# Predictions of a model fitted to DFT for possibly hypothetical materials (not first-principles results)

ML-DFT (r2SCAN) run on La₃NiPd₃Sc₈Sr [P4/mmm] finished: elastic constant C12 = 31 GPa